(021)-oriented LuBeAlO₄ surface (Pnma, no. 62) / ML-r²SCAN / ionization energy: 6.16 eV